Values estimated by a neural network for possibly hypothetical materials (not calculations):

We ran ML-r2SCAN+rVV10 with HSE06 band edges on gold(111) on paratellurite-type tellurium dioxide (101) and found that its n-type SBH is 1.88 eV.
We ran ML-r2SCAN+rVV10 with HSE06 band edges on indium(101) on scheelite-type barium tungstate (101) and found that its n-type SBH is 2.24 eV.
When copper(111) on X1 oxyorthosilicate-type lanthanum oxyorthosilicate ($\bar{1}$01) is calculated with ML-r2SCAN+rVV10 with HSE06 band edges, the n-type SBH is 2.84 eV.
When osmium(0001) on BaO-terminated cubic perovskite-type barium zirconate (001) is calculated with ML-r2SCAN+rVV10 with HSE06 band edges, the n-type SBH is 2.42 eV.
We ran ML-r2SCAN+rVV10 with HSE06 band edges on palladium(001) on litharge-type tin monoxide (001) and found that its n-type SBH is 0.01 eV.
When CuPd(110) on X1 oxyorthosilicate-type lanthanum oxyorthosilicate ($\bar{1}$01) is calculated with ML-r2SCAN+rVV10 with HSE06 band edges, the n-type SBH is 3.20 eV.
When scandium trialuminide (111) on B-type pentoxide-type tantalum pentoxide (111) is calculated with ML-r2SCAN+rVV10 with HSE06 band edges, the n-type SBH is 0.61 eV.
When Rh(111) on SiC(11−20) (4H structure) is calculated with ML-r2SCAN+rVV10 with HSE06 band edges, the n-type SBH is 1.76 eV.